Read every value below as a machine-learned estimate of what the stated method would give, not as a calculation or measurement. Some random noise has been added.

For the pair binding energy (neutral charge states, negative if unbound) of a defect pair in SiGe (F-43m) with Al on the Ge sublattice next to one Ru atom in an interstitial position, estimated HSE06 yields 1.56 eV.
The entry for an extra Al atom between lattice sites added to a dopant-vacancy complex of composition N4V in silicon (remark: all defects neutral) records the estimated HSE06 interstitial trapping energy as 1.47 eV.
The estimated HSE06 prediction for the trap binding energy (last interstitial only, all species neutral, positive if trapped) of the complex formed when one Pd atom in an interstitial position joins a vacancy decorated with three Si on adjacent substitutional sites in germanium is 3.58 eV.
Property: binding energy (drop in energy from two distant neutral defects to one neutral pair); system: an extra Co atom between lattice sites adjacent to a substitutional Na atom in silicon; estimated HSE06 value: about 2.5 eV.
Our estimated HSE06 estimate of the interstitial trapping energy (energy before capture minus energy after, neutral charge states throughout) for the defect in Ge (Fd-3m) made by adding interstitial vanadium to a vacancy with four S on neighbouring lattice sites is about 2.5 eV.
For the complex binding energy (sum of the two neutral formation energies minus that of the neutral pair) for one Pt atom in an interstitial position with the In_Ge substitutional defect as its nearest neighbour in SiGe, ordered as zinc blende (the real alloy is random), the estimated HSE06 value is 1.4 eV.
Within the estimated HSE06 approximation, the neutral complex binding energy for In on a host lattice site and Y on a host lattice site side by side in Si (Fd-3m) takes the value 1.1 eV.
Modelling a single C interstitial adjacent to one Zn atom in an interstitial position in SiGe, ordered as zinc blende (the real alloy is random) with estimated HSE06, one finds that the pairing energy (isolated neutral defects minus neutral pair, positive if bound) is 1.6 eV.
Note on Ag occupying one Si site as a nearest neighbour of a single Cu interstitial in SiGe, ordered as zinc blende (the real alloy is random): binding energy (separated minus paired, all defects neutral) with estimated HSE06 is 1.8 eV.
The estimated HSE06 data give the neutral-pair binding energy for the first-neighbour pair formed by F substituting for Ge and the Na-on-Si substitution in SiGe, ordered as zinc blende (the real alloy is random) as 3.7 eV.
For the nearest-neighbour configuration of the Pd_Si substitutional defect and vanadium at a site normally held by Si in SiGe (F-43m), the binding energy (separated minus paired, all defects neutral) at the estimated HSE06 level of theory is 1.4 eV.
Note on the Ni_i defect added to a vacant site bordered by four Ga in substitutional positions in silicon (remark: all defects neutral): interstitial-to-cluster binding energy with estimated HSE06 is about 1.9 eV.
With exchange and correlation described by estimated HSE06, the interstitial trapping energy (energy before capture minus energy after, neutral charge states throughout) for a monovacancy with two Mg substituted in its first shell in germanium with one Cr atom in an interstitial position attached is 1.8 eV.
[estimated HSE06] The interstitial trapping energy for a single Co interstitial bound to the Ge4V complex in Si (remark: all defects neutral) is 3.77 eV.
